Estimates, from a fitted model

# ML-estimated bandgap [eV]; ML-estimated compression modulus [GPa]
Tm1.85Al0.15O3 (thulium aluminum oxide) is 5.78 157
MgAgB3S6 is 3.10 54
Ag3TeClO4 is 1.97 61
Na3Sm(PS4)2 is 2.95 27.2
Ti0.05Zr0.95O2 (titanium zirconium oxide) is 4.66 176
NaS10Ta2Zr is 1.56 33.2
La4InPrS9 (lanthanum indium praseodymium sulfide) is 2.13 70
Cs0.2Na0.8Tl0.9Cl3 is 2.89 16.5
CrMnSbO6 is 1.58 198
Na2VCuO4 (sodium vanadium copper oxide) is 2.01 65
Na4MgSi0.4Sn1.6Se6 is 2.10 28.0
Ce0.192La0.768FeO3 is 2.12 164
CuBiS0.75O0.25Cl2 is 1.31 47.0
ZrSe1.1S0.9 is 1.37 36.9
RbLa2CuTe4 (rubidium lanthanum copper telluride) is 1.33 30.3
CuCeS3 (copper cerium sulfide) is 1.23 69